# Output of a DFT surrogate for materials that may not exist (not calculations)

Formula  Symmetry  Case  Functional  Result
Sm₃ScO₆  R3̄, #148  -  ML-r²SCAN  mean lattice thermal conductivity with one isotope of each element at 300 K by the Boltzmann equation in r2SCAN 9.6 W/(m K)
Rb3AuPb4  Pmmn  at 300 K  ML-r²SCAN  isotopically pure lattice thermal conductivity 0.37 W/(m K)
Ga₃IrO₆  R3̄, #148  at 300 K  ML-r²SCAN  isotopically pure lattice thermal conductivity 8.8 W/(m K)
CoSnS  P21/c  at 300 K  ML-r²SCAN  isotopically pure lattice thermal conductivity 12.5 W/(m K)